Task: estimate the ML-r2SCAN+rVV10 result for Cs2WS4 in Pnma.
Answer: estimated least direct gap slope with log volume 0.89 eV

Task: estimate the ML-r2SCAN+rVV10 result for Zr3TaTe8 in R-3m, No. 166.
Answer: states at Fermi level 0.403 per eV per atom